Values estimated by a neural network for possibly hypothetical materials (not simulated directly).

With an ML model of the study of a defect (r2SCAN, against HSE06's band edges), we obtain for Cl on O's site in ZrO2 (space group Pca21) (remark: further charges may be stable) a ΔE_f of the defect at midgap under optimal growth conditions for its formation of 0.87 eV.
With ML-r2SCAN+rVV10 with HSE06 band edges, we obtain for the Y_As defect in As₂GaY (space group No. 2) (defect formation energy minimized over growth conditions) (remark: further charges may be stable) a formation energy with the Fermi level at midgap of 3.36 eV.
Calculations on Zn on Ga's site in GaAlO3 (space group R-3) with an ML model of the study of a defect (r2SCAN, against HSE06's band edges, with one trapped carrier's self-interaction removed) (remark: further charges may be stable) yield a ΔE_f of the defect at midgap under optimal growth conditions for its formation of 0.63 eV.
With ML-r2SCAN with HSE06 band edges, we obtain for Ba on Sr's site in SrGa2Si2O8 (space group C2/c) (in the growth that favours it most) (remark: further charges may be stable) a formation energy with the Fermi level at midgap of 0.19 eV.